Machine-learning estimates, not calculations

| Formula | Theory | Remark | Reversible work per unit area to separate the interface into two free surfaces [J/m2] |
|---|---|---|---|
| film of Pt (001) on YTaO4 (−111) (M′-fergusonite type) | estimated r2SCAN+rVV10 | this method failed a lab check: a work of adhesion's change between two substrates | 1.07 |